Crystal	Method	Remark	Band offset VBM(film) − VBM(substrate) [eV]
cubic SrZrO3(100) on top of InI(010)	ML-r²SCAN+rVV10 with HSE06 band edges	-	-2.17
RbF(100) on top of AlInAs2(112) [zincblende (110)]	ML-r²SCAN+rVV10 with HSE06 band edges	-	-3.37
Cs2O(10-14) on top of InAs(100)	ML-r²SCAN+rVV10 with HSE06 band edges	-	-0.41
hexagonal Si3N4(10-10) on top of Ag3PS4(100)	ML-r²SCAN+rVV10 with HSE06 band edges	-	-0.80
BaHBr(101) on top of FeP2(010)	ML-r²SCAN+rVV10 with HSE06 band edges	-	-1.14
AgYTe2(100) on top of PrCuS2(001)	ML-r²SCAN+rVV10 with HSE06 band edges	4f levels left out	0.58
trigonal La2O3(0001) on top of ScTaO4(110)	ML-r²SCAN+rVV10 with HSE06 band edges	-	0.78
BaZnO2(01-12) on top of hexagonal Si3N4(10-10)	ML-r²SCAN+rVV10 with HSE06 band edges	-	-0.67
SnS(100) on top of t-HfO2(001)	ML-r²SCAN+rVV10 with HSE06 band edges	-	4.11
Gd2Ti2O7(110) on top of CaCl2(010)	ML-r²SCAN+rVV10 with HSE06 band edges	4f levels left out	-0.02
PbTe(110) on top of TiPtSn(110)	ML-r²SCAN+rVV10 with HSE06 band edges	-	-0.41
Fm-3m NaF(100) on Fm-3m Na2Te(111)	ML-r²SCAN+rVV10 with HSE06 band edges	-	-4.46
ferroelectric orthorhombic HfO2(110) on top of B2 KI(100)	ML-r²SCAN+rVV10 with HSE06 band edges	-	-1.24
WSe2(0001) on top of MgB9N(0001)	ML-r²SCAN+rVV10 with HSE06 band edges	-	0.18
LiB3O5(100) on top of BeO(10-10)	ML-r²SCAN+rVV10 with HSE06 band edges	-	-0.84
SnF4(001) on top of cubic La2O3(110)	ML-r²SCAN+rVV10 with HSE06 band edges	-	-4.72